Estimated by a model fitted to DFT

| crystal | functional | remark | W_sep [J/m^2] |
|---|---|---|---|
| PrMg (100) [Pm-3m] covered by Fe₂B (001) [I4/mcm] | ML-r²SCAN+rVV10 | - | 3.24 |
| NaO (10-10) [P-62m] covered by Sn (110) [I4₁/amd] | ML-r²SCAN+rVV10 | this method failed a lab check: work of separation | 0.88 |
| Hf (0001) [P6₃/mmc] covered by RhSi (100) [P2₁3] | ML-r²SCAN+rVV10 | - | 4.13 |
| Zr₂Ni (110) [I4/mcm] covered by MgAu (110) [Pm-3m] | ML-r²SCAN+rVV10 | - | 2.64 |
| CoAl(110) on La2SiO5(100) (X1 oxyorthosilicate structure) | ML-r²SCAN+rVV10 | this method failed a lab check: a work of adhesion's change between two substrates | 1.05 |
| Cr (100) [Im-3m] covered by MoTe₂ (001) [P2₁/m] | ML-r²SCAN+rVV10 | - | 1.35 |
| LaAlO₃ (0001) [R-3c] covered by Ir (111) [Fm-3m] | ML-r²SCAN+rVV10 | this method failed a lab check: work of separation | 1.14 |
| Y₆WO₁₂ (11-20) [R-3] covered by AlInP₂ (100) [P-4m2] [zincblende (110)] | ML-r²SCAN+rVV10 | - | 1.24 |
| CaMg₂As₂ (0001) [P-3m1] covered by Tc (0001) [P6₃/mmc] | ML-r²SCAN+rVV10 | this method failed a lab check: work of separation | 1.81 |
| Pd₃B (010) [Pnma] covered by La (0001) [P6₃/mmc] | ML-r²SCAN+rVV10 | - | 3.43 |
| I-42m Cu2ZnGeS4(001) on Cmcm InPO4(011) | ML-r²SCAN+rVV10 | - | 0.56 |
| CaS (100) [Fm-3m] covered by Mo₃Si (110) [Pm-3n] | ML-r²SCAN+rVV10 | this method failed a lab check: work of separation | 1.74 |
| YSi₂ (001) [I4₁/amd] covered by MoO₂ (010) [P2₁/c] | ML-r²SCAN+rVV10 | - | 1.91 |
| Rh (111) [Fm-3m] covered by TaRu (110) [P4/mmm] | ML-r²SCAN+rVV10 | - | 5.81 |
| PtSn₂ (111) [Fm-3m] covered by W₂C (010) [Pbcn] | ML-r²SCAN+rVV10 | - | 2.62 |
| YPt₃ (100) [Pm-3m] covered by Zr₃AlN (001) [Cmcm] | ML-r²SCAN+rVV10 | - | 5.2 |
| V₂AlC (0001) [P6₃/mmc] covered by Os (10-11) [P6₃/mmc] | ML-r²SCAN+rVV10 | - | 6.5 |
| P42/mnm MoO2(101) on Pnma Co2Si(001) | ML-r²SCAN+rVV10 | - | 2.44 |
| MnTe (0001) [P6₃/mmc] covered by MgAu (111) [Pm-3m] | ML-r²SCAN+rVV10 | this method failed a lab check: work of separation | 1.05 |
| Ca₃PN (110) [Pm-3m] covered by Ag₂SO₄ (011) [Fddd] | ML-r²SCAN+rVV10 | - | 1.94 |
| As (0001) [R-3m] covered by HgPo (100) [Fm-3m] | ML-r²SCAN+rVV10 | - | 0.49 |
| Cs₂GeF₆ (111) [Fm-3m] covered by Pa (110) [I4/mmm] | ML-r²SCAN+rVV10 | this method failed a lab check: work of separation | 1.23 |
| Y₅Si₃ (10-10) [P6₃/mcm] covered by LaGa₂ (10-12) [P6/mmm] | ML-r²SCAN+rVV10 | - | 2.21 |
| Pm-3m RbCaF3(110) on F-43m AlSb(110) | ML-r²SCAN+rVV10 | - | 1.15 |